About these data: all values are estimated by a machine-learned model of the named method and are neither calculated nor measured. Some random noise has been added.

The ML-estimated DFT-HSE06 total neutral-cluster binding energy for the Te3V cluster in diamond cubic Si is 8.55 eV.
This section concerns a Mo substitutional next to a Cr substitutional in α-Ge, whose pairing energy (neutral pair from neutral constituents, positive if bound) in ML-estimated DFT-HSE06 is 1.96 eV.
The table lists the ML-estimated DFT-HSE06 trap binding energy (last interstitial only, all species neutral, positive if trapped) for the tantalum interstitial attached to a dopant-vacancy complex of composition Zn3V in germanium as 2.0 eV.
The predicted association energy (neutral pair from neutral constituents, energy released on pairing) for the (Fe_i + C_Ge) complex in zinc blende Si0.5Ge0.5 (F-43m, no. 216, ordered arrangement of the alloy atoms), using ML-estimated DFT-HSE06, is about 0.99 eV.
Turning to the Ag-Ru pair (Ag_Ge–Ru_i) in Ge, the ML-estimated DFT-HSE06 pair binding energy (> 0 is attractive) for neutral pair from neutral constituents amounts to about 2.0 eV.
For the binding energy Eb (neutral pair from neutral constituents, energy released on pairing) of a Be–Ag defect pair (Be_Si–Agᵢ) in diamond cubic silicon, ML-estimated DFT-HSE06 yields 2.0 eV.
